Estimates, from a fitted model

# ML-estimated fundamental gap [eV]; ML-estimated bulk modulus B [GPa]
SrGaAsS (P63mc): 1.79, 55
Zn2GeSe4: 2.11, 44.7
Ge0.95Pb0.05Se (Pnma): 1.08, 34.4
K2Na5As3Se10: 2.06, 18.2
La4FeSb1.6As0.4S10 (Pbcm): 1.10, 59
Rb3Nd3ZnCoO8: 2.65, 83
Al7GdO12: 7.23, 213
Rb2CaNb2Se11: 1.46, 19.7
AgPt1.24Rh0.76Se4: 0.57, 74
Rb2TbW4O11: 1.06, 145
SrPtCuS3: 1.27, 64
Zn(SbS3)2: 1.77, 31.2
Sr2As2S6: 2.65, 32.5
CaSe2O7: 4.76, 35.5
Sr2Sb3P3H2O18: 4.62, 70
Sr0.94Sn0.06BeF4: 9.19, 60
K0.97Cs0.03O2: 1.84, 23.8
ZnSiSb2: 1.18, 59
GaAs0.88Sb0.12: 1.09, 71
TbV2GaO8: 3.07, 128
Tl6Se0.96Te0.04O6: 2.42, 29.6
Cs2Hg3O4: 2.69, 32.3
Cu1.96Zn0.9603Ba0.0297Ge0.28Si0.74Se4: 1.91, 71
Er(AlS2)3: 3.05, 57
YO0.595S0.105H1.6: 2.99, 87
CdGeSe3: 2.02, 36.6
Ca2ZnAs2: 1.49, 53
Si3Cd2: 0.80, 69
MnGa2S3.97Te0.03: 3.50, 49.0
Ag3Sb0.7As0.3Se3: 1.67, 27.4
Rb2Pd0.2Pb0.8Br6: 1.68, 13.3
Mo0.54W0.46S2: 2.00, 54